Machine-learning estimates, not calculations

Formula	Symmetry	System	Functional	Remark	Result
bixbyite In2O3	-	nearest-neighbour pair of substitutional Y on the In site and one Mo atom in place of a host In atom	ML-HSE06	shallow levels aren't counted	+2/+1 charge-state transition energy above the VBM 2.36 eV
4H-SiC	-	interstitial Cr next to interstitial O	surrogate HSE06	shallow levels aren't counted	transition level above valence band (+2/+1) 1.18 eV
MgO	Fm-3m	N on O's site next to interstitial vanadium (V, which isn't a vacancy)	ML-HSE06 hybrid DFT	shallow levels aren't counted	(+2/+1) defect level above the top of the valence band 2.95 eV
InGaZnO4	P2/m	As_Ga-F_i complex, an ordered alloy	estimated HSE06	shallow levels aren't counted	+1/-1 level, VBM-referenced 2.89 eV
zinc-blende CdTe	-	La substituting for Cd next to interstitial Cr	ML-HSE06	shallow levels aren't counted	+3/+2 level relative to the VBM 0.06 eV
wurtzite AlN	-	nearest-neighbour configuration of the Zn-on-Al substitution and Mn occupying one Al site	ML-HSE06	shallow levels aren't counted	+1/0 level, VBM-referenced 1.1 eV
β-Ga2O3	-	Li in place of one Ga atom paired with an O interstitial	ML-predicted HSE06	shallow levels aren't counted	+1/0 ionization level above the VBM 1.24 eV
monoclinic HfO2	-	one Co atom in an interstitial position with one Lu atom in place of a host Hf atom as its nearest neighbour	ML-HSE06	shallow levels aren't counted	0/-1 thermodynamic level (from VBM) 4.31 eV
α-quartz SiO2	-	S on O's site next to interstitial F	surrogate HSE06	shallow levels aren't counted	+2/+1 ionization level above the VBM 0.43 eV
Si2N2O	Cmc21	1NN complex of Al at a site normally held by Si with Hf at a site normally held by Si	ML-estimated HSE06	shallow levels aren't counted	-1/-3 level relative to the VBM 6.45 eV
diamond cubic Si	Fd-3m	one K atom in an interstitial position immediately neighbouring the Te-on-Si substitution	surrogate HSE06	shallow levels aren't counted	transition level above valence band (+2/+1) 0.39 eV
cubic Y2O3	-	Ni_Y substitution paired with interstitial hydrogen	ML-predicted HSE06	shallow levels aren't counted	thermodynamic +1/0 level above the valence band 1.15 eV